Estimates for ideal, clean interfaces

surrogate r2SCAN+rVV10 gives tetragonal Cu2ZnGeSe4(001)/cubic CaS(100) an interface separation energy of 0.75 J m⁻².